Surrogate-model predictions

We ran ML-estimated r2SCAN on the Nb_Ta-V_Ta pair in rock-salt TaC and found that its energy barrier for diffusion (excluding formation) is 5.17 eV. When Sc on B's site next to interstitial C in bulk hexagonal BN is calculated with ML-HSE06 (remark: shallow levels aren't counted), the energy of the +1/0 transition above the valence band top is 1.92 eV. We ran ML-estimated HSE06 on an extra C atom between lattice sites and the Li interstitial on neighbouring sites in silicon (remark: shallow levels aren't counted) and found that its 0/-1 charge-state transition energy above the VBM is 1.05 eV. We ran ML-HSE06 on the nearest-neighbour pair of Zn on the Ga sublattice and K on the Ga sublattice in β-Ga2O3 (remark: shallow levels aren't counted) and found that its +1/0 ionization level above the VBM is 0.78 eV. We ran surrogate r2SCAN on Mg_int in charge state +2 in SiC (4H) and found that its energy barrier for diffusion (excluding formation) is 2.46 eV. We ran surrogate r2SCAN on interstitial Ca diffusion in GaP [F-43m] (zinc-blende, charge +2) and found that its migration barrier is 1.46 eV. We ran ML-r2SCAN on S migration by the interstitial mechanism in Si3N4 [P63/m] (β-phase, charge +2) and found that its kinetic barrier to long-range diffusion is 0.66 eV. When N on O's site next to interstitial O in monoclinic ZrO2 is calculated with estimated HSE06 (remark: shallow levels aren't counted), the ε(+6/+5) measured down from the conduction band edge is 5.18 eV. When a S_N substitution paired with Sn in place of one Al atom in wurtzite AlN is calculated with ML-HSE06, the binding energy (positive if they attract) (Fermi level at the conduction band's bottom) is 1 eV. We ran surrogate HSE06 on Be on Mg's site next to Re on Mg's site in rock-salt MgO and found that its binding energy (positive if they attract) (Be_Mg(-1) + Re_Mg(-1) → Be_Mg–Re_Mg(-2)) is 0.72 eV. We ran estimated HSE06 on interstitial Fe next to interstitial O in zinc-blende GaSb and found that its binding energy (attraction positive) for Fe_i(+1) + O_i(0) → Fe_i–O_i(+1) is 0.25 eV. We ran ML-predicted HSE06 on the nearest-neighbour configuration of Be at a site normally held by Hf and a vacancy left by a missing Zr atom in HfZrO4 [Pc] (an ordered alloy) and found that its binding energy for all-neutral constituents is 1.71 eV.